Rough figures, taken from calculations and perturbed at random.

Next is a pair made of Be on the B site and an As-on-B antisite ($\mathrm{Be_{B}}$–$\mathrm{As_{B}}$) in cubic BAs (F$\bar{4}$3m, No. 216), where approximate r2SCAN puts the donor level (+/0) above E$_v$ at about 1.07 eV.
Within the approximate r2SCAN approximation, the donor level (+/0) above E$_v$ for a pair made of S on the O site and N on the O site ($\mathrm{S_{O}}$–$\mathrm{N_{O}}$) in α-quartz SiO$_2$ (P3$_2$21, No. 154) takes the value 2.5 eV.
For a pair made of Zr on the Hf site and Ca on the Hf site ($\mathrm{Zr_{Hf}}$–$\mathrm{Ca_{Hf}}$) in monoclinic HfO$_2$ (remark: the host may rearrange around Ca_Hf–Zr_Hf(0)), the transition level (0/2-) above E$_v$ at the approximate HSE06 level of theory is about 1.32 eV.
Result for a pair made of P on the Si site and B on the Si site ($\mathrm{P_{Si}}$–$\mathrm{B_{Si}}$) in sinoite (Si$_2$N$_2$O) (remark: some electrons of B_Si–P_Si(-4) may be the host's own; B_Si–P_Si(-4) may not be converged; the host may rearrange around B_Si–P_Si(-4)), approximate HSE06 level, transition level (2-/4-) above E$_v$: about 6.5 eV.
Modelling a pair made of F on the O site and Ba on the Hf site ($\mathrm{F_{O}}$–$\mathrm{Ba_{Hf}}$) in monoclinic HfO$_2$ (remark: the host may rearrange around Ba_Hf–F_O(+2); a lower state of Ba_Hf–F_O(+2) may be missing; the host may rearrange around Ba_Hf–F_O(+1)) with approximate r2SCAN, one finds that the double donor level (2+/+) above E$_v$ is 0.4 eV.
Based on approximate PBE0, the transition level (0/2-) above E$_v$ for Ga on Hf's site next to Sc on Hf's site in HfZrO4 (Pc, an ordered alloy) (remark: the host may rearrange around Ga_Hf–Sc_Hf(0)) is estimated at 1.9 eV.
Checked the approximate HSE06 transition level (2+/0) above E$_v$ for a pair made of Te on the P site and O on the P site ($\mathrm{Te_{P}}$–$\mathrm{O_{P}}$) in zincblende GaP (F$\bar{4}$3m, No. 216) (remark: the host may rearrange around O_P–Te_P(0)) and got 0.63 eV.
Within the approximate PBE0 approximation, the double donor level (2+/+) above E$_v$ for a pair made of Y on the Hf site and La on the Hf site ($\mathrm{Y_{Hf}}$–$\mathrm{La_{Hf}}$) in o-HfO$_2$ (Pca2$_1$, No. 29) (remark: the host may rearrange around La_Hf–Y_Hf(+2); the host may rearrange around La_Hf–Y_Hf(+1)) takes the value about 0.69 eV.
If approximate r2SCAN is used for a pair made of P on the Si site and N on the O site ($\mathrm{P_{Si}}$–$\mathrm{N_{O}}$) in hafnon (HfSiO$_4$) (remark: N_O–P_Si(-4) has rearranged away from the named sites; some electrons of N_O–P_Si(-4) may be the host's own), the resulting transition level (2-/4-) above E$_v$ is 6.36 eV.
Method: approximate HSE06; property: donor level (+/0) above E$_v$; structure: a pair made of P at a substitutional site and N at a substitutional site ($\mathrm{P_{C}}$–$\mathrm{N_{C}}$) in cubic diamond (C); value: about 2.91 eV.
Applied to N on O's site next to Ti on Hf's site in HfO2 (Pca21), approximate PBE0 gives the double acceptor level (-/2-) above E$_v$ as 4.76 eV.
Going by approximate HSE06, the donor level (+/0) above E$_v$ for a pair made of S on the C site and a C-on-Si antisite ($\mathrm{S_{C}}$–$\mathrm{C_{Si}}$) in 4H-SiC (P6$_3$mc, No. 186) (remark: C_Si–S_C can rearrange into a lower defect) should be 2.2 eV.
